Approximate values: calculated results with some random noise added.

For reference, the approximate LDA (Quantum ESPRESSO, on a learned potential's structure) energy of segregation per defect for the H-doped Ir Σ11(113) GB (interstitial site 1) is about 0.0 eV.
At the approximate LDA (Quantum ESPRESSO, on a learned potential's structure) level, the energy of segregation per defect for a Σ17(410) grain boundary in Cu with C in hole 1 and C in hole 2 and C in hole 3 and C for its roomy atom is about -0.91 eV.
The entry for substitutional Te on Ge or Si sites at the Ge/Si(110) interface (at a coverage of 1.59 × 10¹⁴ atoms cm⁻²) records the approximate DFT-r2SCAN energy at the substitutional site in the third Si atomic layer relative to the main interface site as about 0.14 eV.
For a ZrSi/Si (001) Schottky junction, with Ge segregated at the interface (remark: this method failed its lab check), approximate r2SCAN with HSE06 band edges gives the p-SBH as about 0.5 eV.
The approximate DFT-r2SCAN prediction for the vacancy formation energy (Evf) of Ge migration by the vacancy mechanism in Ta (Im-3m, bcc, on Ta's site, paired with a vacancy of Ta) is about 3.21 eV.
If approximate r2SCAN with HSE06 band edges is used for a Pd5In3/AlGaN2 (000-1) Schottky junction (remark: this method failed its lab check), the resulting p-SBH is 1.1 eV.
Q: What is the approximate PBE0 charge-state transition level (-1/-2) referenced to the VBM for Na on Ca's site next to a vacancy of F in CaF2 (Fm-3m)? A: about 9.51 eV.
The valence band discontinuity ΔEv (positive if higher in the film) for P-3m1 AgScSe2(10-12) on R-3m Ba2PCl(0001), according to approximate r2SCAN+rVV10 with HSE06 band edges, is about -0.88 eV.
Estimated interface segregation energy with respect to a bulk-like site in Al0.25Ga0.75As for Ge in place of Al or Ga at the interface of Al0.25Ga0.75As on GaAs(001) (1.56×10¹⁴ per cm²) (approximate DFT-HSE06): -0.04 eV.
System: B on C's site next to interstitial F in 4H-SiC (P63mc); functional: approximate DFT-HSE06; charge-state transition level (+1/0) under the CBM: about 2.82 eV.
The approximate PBE0 value of the pairing energy (Si_Hf^0 + H_i^+1 ⇌ (Si_Hf-H_i)^+1, positive if bound) for antisite Si on the Hf sublattice next to interstitial H in HfSiO4 (I4_1/amd) is about 1.11 eV.
As for substitutional P on Ge or Si sites at the Ge/Si(110) interface (at a coverage of 1.59 × 10¹⁴ atoms cm⁻²), the energy at the substitutional site in the third Si atomic layer relative to the main interface site with approximate DFT-r2SCAN comes out at about 0.0 eV.
When a Ga-for-In substitution next to a Zr-for-In substitution in bixbyite In2O3 is treated with approximate DFT-HSE06, the pairing energy (neutral pair from neutral constituents, positive if bound) is -0.10 eV.
Here the highest transition-state energy among solute hops for diffusion of Mg-site Al via Mg vacancies in MgO (charge state -1) is given by approximate DFT-r2SCAN as 1.8 eV.
Result for the GaAs/Ge(110) heterojunction with B replacing an interfacial Ge atom (at a coverage of 1.46 × 10¹⁴ atoms cm⁻²), approximate DFT-HSE06 level, segregation energy from bulk Ge: 0.0 eV.
With approximate DFT-r2SCAN, the free energy of grain boundary segregation for iron in tantalum at 650 K is -0.95 eV.
Approximate DFT-r2SCAN predicts the highest transition-state energy among solute hops for diffusion of Ti-site Co via Ti vacancies in TiN (remark: The lowest form has the vacancy as far from the guest as the definition allows, so they may repel, and be kept together only by the definition) to be 1.0 eV.
